Approximate values from a learned model:

Crystal & Symmetry & System & Functional & Remark & Result \\
\hline
NaErS2 (10-14)/Si (100) & - & - & ML-r2SCAN+rVV10 & this method failed a lab check & work of separation 0.9 J/m² \\
VB on Si(111), with segregated Sn & - & - & ML-r2SCAN with HSE06 band edges & this method failed a lab check & electron barrier 0.5 eV \\
amorphous Zn36Ga36In28 oxide & - & - & ML-r2SCAN+rVV10 & a learned potential made the glass & density 5.9 g/cm³ \\
rhombohedral Cr9SnO25 & R-3m, No. 166 & - & ML-r2SCAN meta-GGA & - & mean linear thermal expansion at 300 K 9 ppm/K \\
Ti2AlC (0001)/HfS2 (0001) & - & - & ML-r2SCAN+rVV10 & this method failed a lab check & work of separation 2.6 J/m² \\
interface between TiRu and Si (001), with Sb segregation & - & - & ML-r2SCAN with HSE06 band edges & this method failed a lab check & electron barrier 0.3 eV \\
monoclinic SiAsGaS6 & Cc, No. 9 & - & ML-r2SCAN+rVV10 & - & shear modulus 13 GPa \\
monoclinic Ge2P2S6 & Pc, No. 7 & - & ML-r2SCAN+rVV10 & - & estimated band gap 2.4 eV \\
monoclinic Rb2KMnCl6 & P2_1/c, No. 14 & - & ML-r2SCAN+U+rVV10 and HSE06 & - & static permittivity 6.2 \\
(111) cubic nickel bromide surface & Fm-3m, No. 225 & - & ML-r2SCAN meta-GGA & - & ionization potential 6.6 eV \\
trigonal CsTa3O6(SeO3)2 & P-3m1, No. 164 & N at the O position & ML-HSE06 hybrid DFT & further charges may be stable & transition level above valence band (0/-1) 1.7 eV \\
monoclinic Zn3PI3 & Pm, No. 6 & neutral I vacancy, I-rich & ML-r2SCAN+rVV10 & - & defect formation energy 2.7 eV \\
Bi(N3)3 & P-1 & - & ML-r2SCAN meta-GGA & - & mean electron mass 1.1 electron masses \\
ZnO (11-20)/Sc4C3 (100) heterojunction & - & - & ML-r2SCAN+rVV10 with HSE06 band edges & - & valence offset (film less substrate) -2.6 eV \\
(001) monoclinic BaMg2Se3 surface & C2/m, No. 12 & - & ML-r2SCAN+rVV10 & - & ionization potential 3.9 eV \\
GaCrSe3 & Cmc21 & - & ML-r2SCAN meta-GGA & - & electronic permittivity by r2SCAN 9 \\